Estimates for ideal, clean interfaces

ML-r2SCAN+rVV10 run on α-Li2O(111) covered by hexagonal ScB2(10-11) (remark: this method failed a lab check: work of separation) finished: work of separation = 0.87 J/m²
ML-r2SCAN+rVV10 run on cubic NbO(100) covered by tetragonal WSi2(001) finished: work of separation = 3.72 J/m²
ML-r2SCAN+rVV10 run on tetragonal AgInSe2(101) covered by orthorhombic SrGa2Te4(010) finished: work of separation = 0.4 J/m²
ML-r2SCAN+rVV10 run on film of Sb(0001) on TiSi(110) (remark: this method has passed no lab check, and failed one on pairs that react) finished: work of separation = 0.94 J/m²
ML-r2SCAN+rVV10 run on trigonal Mg3Sb2(0001) covered by tetragonal MgF2(101) finished: work of separation = 0.69 J/m²
ML-r2SCAN+rVV10 run on cubic SrTl(111) covered by body-centered tetragonal Pa(110) finished: work of separation = 1.89 J/m²
ML-r2SCAN+rVV10 run on cubic Laves phase NdMg2(111) covered by hexagonal Ho(0001) finished: work of separation = 2.41 J/m²
ML-r2SCAN+rVV10 run on hexagonal BeO(10-10) covered by trigonal Mg3Sb2(0001) finished: work of separation = 1.01 J/m²